Estimates from a network trained on simulations for possibly hypothetical materials (not simulated directly):

CrMoO6Sr2 (space group #139); ML-r2SCAN+U; predicted rate of change of the minimum vertical gap with the natural logarithm of volume: 1.04 eV
CuHfMo2Ni2O9 (space group #62); ML-r2SCAN+U; predicted rate of change of the minimum vertical gap with the natural logarithm of volume: 0.82 eV